Within ML-r²SCAN shifted to the HSE06 gap, Ca₃Na₄Si₂N₆ in C2/m, no. 12 is found to have a Δn (long-wavelength limit) of 0.06.
Within ML-r²SCAN+rVV10, ZnF₂(100) with a Cr(110) overlayer (remark: this method failed a lab check) is found to have a contact angle θ of 119 deg.